Surrogate-model predictions

At the estimated HSE06 level, carbon replacing a nitrogen atom next to magnesium replacing a boron atom in h-BN (remark: shallow levels aren't counted) shows a -1/-2 thermodynamic level below the CBM of 1.33 eV. According to estimated HSE06, the In_Si-V_Si pair with charge +1 in Si (diamond-cubic) has a migration energy of 2.2 eV. At the estimated HSE06 level, the 1NN complex of B substituting for La with La substituting for O in A-type La2O3 shows a pair binding energy at total charge +7 of 2.11 eV. At the estimated r2SCAN level, Au(i), q = -1 in zinc-blende ZnTe shows a long-range migration barrier of 0.69 eV. At the estimated HSE06 level, a complex of manganese at a zinc site and a H_i interstitial in B4 ZnO shows a binding energy (positive if they attract) (Mn_Zn(+1) + H_i(+1) → Mn_Zn–H_i(+2)) of -0.37 eV. At the estimated HSE06 level, a nearest-neighbor pair of a copper atom at an interstitial site and a Si_Al substitution in alpha-Al2O3 in R-3c shows a binding energy at E_F = mid-gap of -0.18 eV. At the ML-predicted HSE06 level, potassium on the hafnium site paired with tantalum on the hafnium site in monoclinic HfO2 shows a E_B (neutral) of 3.95 eV. At the estimated HSE06 level, a Fe_i interstitial paired with a H_i interstitial in α-quartz GeO2 in P3121 shows a complex binding energy, Fe_i(+2) + H_i(+1) → Fe_i–H_i(+3) of -1.21 eV. According to estimated HSE06, Hf on Ca's site next to Li on Ca's site in fluorite CaF2 has a binding energy (positive if they attract) (Hf_Ca(0) + Li_Ca(-1) → Hf_Ca–Li_Ca(-1)) of 0.27 eV. According to ML-estimated HSE06, a complex of substitutional Ca on the Al sublattice and an extra, interstitial Na atom in wurtzite AlN in P63mc has a pair binding energy (Ca_Al(-1) + Na_i(+1) → Ca_Al–Na_i(0)) of 0.79 eV. According to surrogate HSE06, a V_In vacancy beside Sb replacing an In atom in cubic In2O3 has a neutral-state association energy of 2.76 eV. At the ML-estimated HSE06 level, substitutional arsenic on the oxygen sublattice next to a hafnium vacancy in Hf0.5Zr0.5O2 in hafnia's polar orthorhombic form, with Hf and Zr in alternate (001) planes (remark: shallow levels aren't counted) shows a -3/-5 thermodynamic level (from VBM) of 3.72 eV. At the ML-predicted HSE06 level, Ti on the W sublattice with the Li interstitial as its nearest neighbour in bulk 2H-WSe2 shows a binding energy (positive if they attract) (Fermi level at the conduction band's bottom) of 0.87 eV. According to surrogate r2SCAN, Sr_Si with a neighbouring V_Si with charge +2 in 4H-SiC has a migration enthalpy of 4.63 eV. At the ML-r2SCAN level, the interstitial Se atom in the +2 charge state in GaSb in F-43m (zinc-blende) shows a rate-limiting migration barrier of 1.14 eV. According to surrogate HSE06, Ge substituting for Zr paired with Si on the Zr site in baddeleyite (ZrO2) (remark: shallow levels aren't counted) has a -3/-4 thermodynamic level below the CBM of 0.01 eV. At the ML-predicted HSE06 level, carbon at a titanium site paired with potassium substituting for titanium in anatase (TiO2) shows a binding energy evaluated at mid-gap of 1.21 eV. According to ML-predicted HSE06, a W atom occupying a Ga site beside Be at a Ga site in wurtzite GaN (remark: shallow levels aren't counted) has a transition level above valence band (+1/0) of 2.36 eV. According to estimated HSE06, Cr atom at an interstitial site with charge +2 in BAs (zinc-blende) has a rate-limiting migration barrier of 2.06 eV. At the ML-HSE06 level, the Zn interstitial in the 0 charge state in β-Si3N4 shows a migration barrier of 0.11 eV. At the ML-HSE06 level, a N atom occupying an O site next to a K atom at an interstitial site in MgO in Fm-3m shows a binding energy for E_F pinned at the valence band's top of -0.92 eV. According to ML-estimated r2SCAN, interstitially diffusing Te in the -2 charge state in InP in F-43m (zinc-blende) has a migration enthalpy of 1.06 eV. At the surrogate HSE06 level, the nearest-neighbour pair of Sr occupying one Si site and one Hf atom in place of a host Si atom in α-quartz SiO2 shows a binding energy with the Fermi level at the conduction band's bottom of 0.1 eV. According to ML-estimated r2SCAN, As migration by the interstitial mechanism in SrTiO3 in I4/mcm (tetragonal, charge +5) has a diffusion barrier of 1.86 eV.